Properties predicted by machine learning for materials that may not exist (not simulated directly)

Calculations on the (114) surface plane of Y₃Sb₂Te (I4/mmm, tetragonal) with ML-r2SCAN meta-GGA yield a surface energy of 0.56 J/m².
Calculations on melt-quenched amorphous In–Sb–Te–Se (11 at.% In, 13 at.% Sb, 8 at.% Te and 68 at.% Se) with ML-r²SCAN+rVV10 (remark: a learned potential made the glass) yield a Young's modulus of 20.5 GPa.
With ML-r2SCAN meta-GGA, we obtain for SiO₂ with a Lu₃Ti overlayer (remark: a learned potential made the glass) a unrelaxed work of separation of 3.62 J/m².
With ML-r2SCAN meta-GGA, we obtain for dilute-limit Mg incorporation in calcium metal (Im-3m, cubic) a heat of solution from its element of 0.31 eV.